Approximate values from a learned model:

* LaRh3/InGaAs2 (001): ML-r²SCAN with HSE06 band edges (remark: this method failed a lab check) electron barrier -0.25 eV
* Zr6AgN4 (Cmcm): ML-r2SCAN meta-GGA plasma frequency 2.95 eV
* VC (001) (rock salt type)–K (110) interface: ML-r²SCAN+rVV10 (remark: this method failed a lab check) work of separation 0.85 J/m²
* Y2(CN2)3 (C2/m), Mg_Y: ML-HSE06 hybrid DFT (remark: further charges may be stable) transition level above valence band (0/-1) 0.68 eV
* HfTa4N4(001) slab (I4/m): an ML model of the study of adsorption in HSE06+D4 (starting from r²SCAN+rVV10's structures) adsorption energy of S by HSE06+D4 -2.97 eV
* Mg7MnO8 (Fm-3m): ML-r²SCAN+U+rVV10 hole mass 5.9 m_e
* TaFe4Co(110) slab (F-43m): ML-r2SCAN meta-GGA adsorption energy of CO by r2SCAN -2.28 eV
* Ti5Te6 (C2/m): ML-r2SCAN meta-GGA shear modulus 38.3 GPa
* amorphous Sc0.83Ga0.09P0.08 alloy: ML-r2SCAN meta-GGA (remark: a learned potential made the glass; the modulus is about 15% above a fully relaxed glass's) Young's modulus 64 GPa
* Nb5S4 (I4/m): ML-r2SCAN meta-GGA bulk modulus 141 GPa
* ZrNiAl3 (P21/m): ML-r2SCAN meta-GGA predicted band gap 0.00 eV
* Er3Si5/GaN (000-1): ML-r²SCAN with HSE06 band edges (remark: this method failed a lab check; 4f levels left out) electron barrier -0.04 eV